Machine-learning estimates, not calculations

N on O's site next to N on O's site in HfO2 [Pca21] was studied in ML-predicted HSE06, where its neutral binding energy equals 1.35 eV.

Within ML-HSE06, C on Be's site next to Zr on Be's site in wurtzite BeO is found to have a binding energy in the neutral charge state of 2.56 eV.

Within estimated HSE06, the nearest-neighbour configuration of one Cr atom in an interstitial position and a single Ni interstitial in 4H-SiC [P63mc] is found to have a binding energy for Cr_i(+1) + Ni_i(0) → Cr_i–Ni_i(+1) of 0.78 eV.

Within surrogate HSE06, the In-on-B substitution paired with Ta substituting for B at nearest-neighbour distance in zinc-blende BAs is found to have a binding energy evaluated at the conduction band's bottom of 0.07 eV.

Within ML-HSE06, the 1NN complex of the Y-on-Ga substitution with Cd on the Ga sublattice in wurtzite GaN [P63mc] is found to have a binding energy (attraction positive) for Cd_Ga(0) + Y_Ga(0) → Cd_Ga–Y_Ga(0) of 0.04 eV.

Within estimated HSE06, one B atom in place of a host Ca atom and the Be-on-Ca substitution side by side in CaF2 [Fm-3m] is found to have a reaction energy gain for B_Ca(+2) + Be_Ca(+1) → B_Ca–Be_Ca(+3) of 0.36 eV.

Be replacing an Al atom beside As replacing a N atom in wurtzite AlN [P63mc] was studied in ML-HSE06, where its binding energy of the neutral pair equals 1.89 eV.

Within ML-predicted HSE06, substitutional Nb on the Zr site and an interstitial Na atom side by side in monoclinic ZrO2 is found to have a binding energy for E_F pinned at the conduction band's bottom of 0.31 eV.

Within ML-HSE06, one Ta atom in place of a host Ge atom in the first coordination shell of one Al atom in place of a host Ge atom in SiGe, ordered as zinc blende (the real alloy is random) is found to have a binding energy for all-neutral constituents of 1.4 eV.

The nearest-neighbour configuration of Be at a site normally held by Ge and the Te-on-O substitution in rutile GeO2 was studied in ML-predicted HSE06, where its E_B (neutral) equals 3.53 eV.

Within ML-estimated HSE06, Mg on Ti's site next to W on Sr's site in tetragonal SrTiO3 [I4/mcm] is found to have a Fermi-level-dependent binding energy at the conduction band's bottom of 0.14 eV.

Carbon in place of one selenium atom next to substitutional titanium on the tungsten sublattice in 2H-WSe2 was studied in ML-HSE06, where its complex binding energy, C_Se(0) + Ti_W(-1) → C_Se–Ti_W(-1) equals 0.19 eV.

The nearest-neighbour configuration of a single Sn atom replacing Si and one Y atom in place of a host Si atom in α-quartz SiO2 was studied in ML-predicted HSE06, where its binding energy (attraction positive) for Sn_Si(0) + Y_Si(-1) → Sn_Si–Y_Si(-1) equals -0.08 eV.

B on Al's site next to Ti on La's site in rhombohedral LaAlO3 was studied in ML-HSE06, where its fixed-charge binding energy (q = +3) equals 0.24 eV.

Within surrogate HSE06, a complex of Sn replacing a Ga atom and Sr substituting for Ga in zinc-blende GaAs [F-43m] is found to have a neutral binding energy of 1.53 eV.

Within ML-predicted HSE06, W at a site normally held by Al and the Hf_Al substitutional defect on neighbouring sites in θ-Al2O3 is found to have a binding energy evaluated at the conduction band's bottom of 0.87 eV.